Surrogate-model predictions

formula	functional	separation work [J m-2]
P63/mmc Ti2InN(0001) on Fm-3m Pd(110)	ML-r²SCAN+rVV10	5.3